Surrogate-model predictions

Diffusing F interstitials in NiSi2 in Fm-3m (fluorite-type) was studied in ML-r2SCAN, where its migration barrier equals 0.73 eV.